Machine-learning estimates, not calculations

| Compound | Functional | Remark | Result |
|---|---|---|---|
| I4/mcm TiSb2(110) on Fm-3m DyH2(111) | estimated r2SCAN+rVV10 | - | separation work 1.62 J m⁻² |
| film of PdCoO2(0001) on Pd4S(110) | estimated r2SCAN+rVV10 | - | separation work 3.83 J m⁻² |
| film of Ni3P(110) on NdTe(100) | estimated r2SCAN+rVV10 | - | separation work 1.82 J m⁻² |
| P4/mmm TaRu(111) on Immm Sr2PdO3(001) | estimated r2SCAN+rVV10 | this method failed a lab check: work of separation | separation work 2.86 J m⁻² |
| Ce(001) on top of Ta-terminated TaN(0001) (tungsten carbide type) | estimated r2SCAN+rVV10 | this method has passed no lab check, and failed one on pairs that react | ideal work of separation (W_sep) 3.5 J m⁻² |
| film of MoP(0001) on Ti(0001) | estimated r2SCAN+rVV10 | - | separation work 5.38 J m⁻² |
| film of Ir3Si(101) on GdAlO3(110) | estimated r2SCAN+rVV10 | this method failed a lab check: work of separation | separation work 1.73 J m⁻² |
| film of AuZn(100) on TiAlN2(110) [rock salt (100)] | estimated r2SCAN+rVV10 | - | separation work 1.47 J m⁻² |
| film of Mo5Si3(110) on LiC(011) | estimated r2SCAN+rVV10 | this method failed a lab check: work of separation | separation work 1.78 J m⁻² |
| Cmcm BaPd(010) on P63/mmc Sr(10-10) | estimated r2SCAN+rVV10 | - | separation work 0.67 J m⁻² |
| film of ZrSi2(021) on ScAl3(110) | estimated r2SCAN+rVV10 | - | separation work 2.52 J m⁻² |
| film of FePt(001) on bcc W(110) | estimated r2SCAN+rVV10 | - | separation work 5.71 J m⁻² |
| film of TaNi3(001) on LaAsTe(100) | estimated r2SCAN+rVV10 | this method failed a lab check: work of separation | separation work 2.25 J m⁻² |
| film of VTc(100) on PtS(001) | estimated r2SCAN+rVV10 | this method failed a lab check: work of separation | separation work 4.37 J m⁻² |
| R-3m RbLuS2(0001) on Fddd RuAl2(001) | estimated r2SCAN+rVV10 | - | separation work 0.35 J m⁻² |
| film of ScGe2(010) on BaCO3(001) | estimated r2SCAN+rVV10 | this method failed a lab check: work of separation | separation work 0.68 J m⁻² |
| film of ScSi(111) on SrS(100) | estimated r2SCAN+rVV10 | this method failed a lab check: work of separation | separation work 0.8 J m⁻² |
| film of Si(100) on BaCO3(101) | estimated r2SCAN+rVV10 | - | separation work 0.9 J m⁻² |
| Zr(0001) on top of TiAl-terminated antiperovskite-structured Ti3AlN(111) | estimated r2SCAN+rVV10 | this method has passed no lab check, and failed one on pairs that react | ideal work of separation (W_sep) 3.86 J m⁻² |
| film of HoTe(100) on AlSb(110) | estimated r2SCAN+rVV10 | this method failed a lab check: work of separation | separation work 0.9 J m⁻² |
| film of CrO2(110) on PbSe(110) | estimated r2SCAN+rVV10 | this method failed a lab check: work of separation | separation work 1.06 J m⁻² |
| film of Ta2Si(101) on LiC(101) | estimated r2SCAN+rVV10 | this method failed a lab check: work of separation | separation work 1.75 J m⁻² |
| film of CuInO2(01-12) on TcP3(100) | estimated r2SCAN+rVV10 | - | separation work 1.43 J m⁻² |
| film of BaI2(101) on Gd3GaO6(110) | estimated r2SCAN+rVV10 | - | separation work 0.7 J m⁻² |